crystal & space group & functional & result \\
\hline
LaYGe & C2/m & ML-r2SCAN & maximum ρλ over the transport axes 62 ×10⁻¹⁶ Ω m² \\
Au$_5$Ni$_4$ & P6$_3$/mmc & ML-r2SCAN & P-wave velocity V$_P$ 3.7 km s⁻¹ \\
CsNaZn$_2$P$_2$ & F-43m & ML-r²SCAN + spin-orbit coupling & conduction-band spin splitting Δ$_c$ 0 meV \\
Ta3Rh4 & I4/mmm & ML-r2SCAN & interband contribution to ε$_2$ at 2 eV 24 \\
SrRhGe$_3$ & Cmmm & ML-r2SCAN & interband contribution to ε$_2$ at 1.25 eV 22 \\
LaPd5In2 & Immm & ML-r2SCAN & lowest plasmon energy 10 eV \\
RbTl(SeO$_4$)$_2$ & R-3 & ML-r2SCAN & predicted min. direct gap (incl. SOC) 2.8 eV \\
MgCr$_3$(SO$_4$)$_6$ & P1 & ML-r²SCAN+U & B/G 1.4 \\
La$_2$Ti$_3$O$_9$ & Pmmm & ML-r2SCAN & m$_h$* along c 3 m_0 \\
Sc5Pt6Ag & Immm & ML-r2SCAN & bulk resistivity × electron mean free path 13 ×10⁻¹⁶ Ω m² \\
Si$_8$Sb$_6$As$_8$Te$_9$ & P312 & ML-r2SCAN & max. piezo charge constant d (shear mode) 5 pC/N \\
MgScInCu3Pd3 & Fdd2 & ML-r2SCAN & L* (CIELAB colour) 79 \\